Calculated results with some random noise added

HfSiO4 (space group I41/amd), O-site C with an adjacent O vacancy with charge -2, zircon-type by approximate r2SCAN (remark: At the highest saddle the closed shell isn't the lowest electronic state) → migration enthalpy (along [0 1 0]) 4.08 eV
InGaZnO4 (space group P2/m), vacancy of Ga next to a vacancy of O, an ordered alloy by approximate HSE06 (remark: the host may rearrange around v_Ga–v_O(+2); a lower state of v_Ga–v_O(+2) may be missing; the host may rearrange around v_Ga(0); v_Ga can rearrange into a lower defect) → binding energy of the pair in charge state +2 1.15 eV
monoclinic HfO2, 1NN complex of the Sn_Hf substitutional defect with the Sn_Hf substitutional defect by approximate HSE06 → binding energy (positive if they attract) (Sn_Hf(0) + Sn_Hf(+1) → Sn_Hf–Sn_Hf(+1)) -0.1 eV
zinc-blende AlAs (space group F-43m), Be on the Al sublattice next to a vacancy left by a missing As atom by approximate HSE06 → 0/-1 level relative to the VBM 1.72 eV
sinoite (Si2N2O), 1NN complex of N occupying one O site with one N atom in place of a host O atom by approximate HSE06 → binding energy (positive if they attract) (between neutral defects) 0.69 eV
rhombohedral LaAlO3, complex of the Mg_Al substitutional defect and Ca substituting for La at nearest-neighbour separation by approximate HSE06 → binding energy for E_F pinned at mid-gap 0.08 eV
HfZrO4 (space group Pc), Ga_Hf-Y_Zr pair, an ordered alloy by approximate HSE06 (remark: the host may rearrange around Ga_Hf–Y_Zr(+1)) → transition level above valence band (+1/0) 0.56 eV
bixbyite In2O3, one Mg atom in place of a host In atom next to the Hf-on-In substitution by approximate HSE06 → ε(+1/0) above the valence band maximum 0.78 eV